# Approximate values from a learned model for possibly hypothetical materials (not first-principles results)

[ML-r2SCAN meta-GGA] BaBiO(GaO3) (Pnma), at 300 K: phonon thermal conductivity of the isotopically pure crystal = 2.5 W/m-K
[ML-HSE06 hybrid DFT] Sr2Ca4Zn3Mo3O18 (P42/mnm), point defect N_O (remark: further charges may be stable): (+/0) charge transition level above the VBM = 1.1 eV
[ML-r2SCAN meta-GGA] Ti6Co6Ge3Te2S (Pm-3m), (221) surface: specific surface energy = 1.7 J m-2
[ML-r2SCAN meta-GGA] CaPt4Sn2 (P42/mnm): bulk modulus B0 = 142 GPa
[ML-r2SCAN meta-GGA] Nd3WO6(BO3) (P63): isotropic average of the lattice thermal conductivity tensor at room temperature without isotopic disorder (phonon Boltzmann equation, r2SCAN meta-GGA) = 2.6 W/m-K
[ML-r2SCAN meta-GGA] Ba4(CN2)N2 (Pnma): elastic shear modulus = 16 GPa
[ML-r2SCAN with HSE06 band edges] PdSi on BP(110) (remark: this method failed a lab check): barrier height ΦBn = 1.4 eV
[ML-r2SCAN+U+rVV10] Ba16NiSc7Mo8O48 (Fmmm): predicted E_gap = 0.6 eV
[ML-r2SCAN+rVV10] bilayer MgGa2S4 (remark: this method failed a lab check): separation energy per unit area = 0.25 J m-2
[ML-DD-RSH-CAM with spin-orbit coupling] Pb4O2SBr2 (C2/m): predicted E_gap = 2.3 eV
[ML-r2SCAN meta-GGA] amorphous Sb52Zn26Hf14Sn8 oxide (remark: a learned potential made the glass): static dielectric constant ε0 = 15
[ML-r2SCAN+rVV10 on a learned potential's paths] Sr5Te2As6 (Pbam), Sr diffusing interstitially, ion charge: 2, path: the easiest: migration barrier = 0.8 eV